{"formula": "BaCuScTe₃", "sg": "Cmcm", "case": "Cu diffusion via vacancies, ion charge: 1, path: the easiest", "xc": "ML-r2SCAN+rVV10 on a learned potential's paths", "migration barrier Em [eV]": 1.38}